Estimated by a model fitted to DFT

compound	method	remark	work of separation W_sep [J/m2]
P213 CoSi(100) on P63/mmc Nb4AlC3(0001)	ML-r2SCAN+rVV10	-	4.39
Mn2Au (001)/HgCdO2 (100)	ML-r2SCAN+rVV10	this method failed a lab check: work of separation	3.15
Fddd TiSi2(111) on P4/nmm LaOF(001)	ML-r2SCAN+rVV10	this method failed a lab check: work of separation	0.7
LaRh (010)/Rb2O (111)	ML-r2SCAN+rVV10	this method failed a lab check: work of separation	0.67
Tl (0001) on top of NaTaO3 (001)	ML-r2SCAN+rVV10	this method failed a lab check: a work of adhesion's change between two substrates	0.44
MoP (10-10)/PdSi (101)	ML-r2SCAN+rVV10	-	1.87
Ru7B3 (0001)/LiI (111)	ML-r2SCAN+rVV10	this method failed a lab check: work of separation	1.26
Fe3O4 (110)/BAs (110)	ML-r2SCAN+rVV10	this method failed a lab check: work of separation	1.4
Sr (111) on top of SnO2 (110)	ML-r2SCAN+rVV10	this method failed a lab check: a work of adhesion's change between two substrates	2.54
Cr (100)/W2C (101)	ML-r2SCAN+rVV10	-	4.92
P63/mmc Ti2InN(0001) on I4/mmm BaO2(001)	ML-r2SCAN+rVV10	this method failed a lab check: work of separation	6.57
P21/m HfTe3(001) on C2/m NiPS3(001)	ML-r2SCAN+rVV10	this method failed a lab check: work of separation	0.29